Estimated by a model fitted to DFT

| Formula | Space group | System | Theory | Migration barrier [eV] |
|---|---|---|---|---|
| 4H-silicon carbide | P63mc | silicon-vacancy-assisted migration of silicon-site hydrogen, +1 charge state | ML-predicted DFT-r2SCAN | 3.7 |